Estimated by a model fitted to DFT

crystal; case; method; remark; result
monoclinic HfO₂; complex of antisite O on the Hf sublattice and an interstitial Li atom; estimated HSE06 hybrid DFT; shallow levels aren't counted; charge-state transition level (3−/2−) referenced to the VBM 4.16 eV
alpha-quartz SiO₂; complex of a Mg-for-Si substitution and an Y-for-Si substitution; ML-predicted HSE06 hybrid DFT; shallow levels aren't counted; acceptor ionization energy (−/0) 2.6 eV